These calculated values have been blurred a little, so none is exact

baddeleyite (zirconium dioxide), complex formed by H in an interstitial position and a Cl substitutional on O (H_{i}–Cl_{O}) by approximate HSE (remark: at or just beyond a band edge in HSE06) => charge-state transition level (-1/-2) referenced to the VBM 4.52 eV
monoclinic hafnia, complex formed by F in an interstitial position and a N substitutional on O (F_{i}–N_{O}) by approximate HSE (remark: N_O–F_i(+3) can rearrange into a lower defect; the host may rearrange around N_O–F_i(+3); N_O–F_i can rearrange into a lower defect; F_i can rearrange into a lower defect) => binding energy of the complex for (N_{O}-F_{i}) (q = +3) from N_{O} (q = +4) + F_{i} (q = -1) (positive = bound) 2.32 eV
monoclinic gallium(III) oxide, complex formed by an In substitutional on Ga and a C substitutional on O (In_{Ga}–C_{O}) by approximate HSE => charge-state transition level (0/-1) referenced to the VBM 3.91 eV
gallium arsenide (GaAs), complex formed by a S substitutional on As and a N substitutional on As (S_{As}–N_{As}) by approximate HSE => binding energy of the complex for (N_{As}-S_{As}) (q = +1) from N_{As} (q = 0) + S_{As} (q = +1) (positive = bound) 0 eV
θ-aluminum oxide, complex formed by the Al vacancy and a Si substitutional on Al (V_{Al}–Si_{Al}) by approximate HSE (remark: the host may rearrange around Si_Al–v_Al(+1)) => binding energy of the complex for (Si_{Al}-V_{Al}) (q = +1) from Si_{Al} (q = +1) + V_{Al} (q = 0) (positive = bound) -0.34 eV
aluminum nitride (AlN), complex formed by a Mg substitutional on Al and a Li substitutional on Al (Mg_{Al}–Li_{Al}) by approximate HSE => binding energy of the complex for (Li_{Al}-Mg_{Al}) (q = -3) from Li_{Al} (q = -2) + Mg_{Al} (q = -1) (positive = bound) -1.16 eV
3C-silicon carbide (F-43m, cubic), complex formed by an Al substitutional on Si and an Al substitutional on Si (Al_{Si}–Al_{Si}) by approximate HSE => charge-state transition level (-1/-2) referenced to the VBM 0.51 eV